Machine-learning estimates, not calculations

With surrogate r²SCAN+rVV10, we obtain for P42/mnm RuO2(100) on Pm-3m Ni3Ge(100) a work of separation of 2.91 J/m².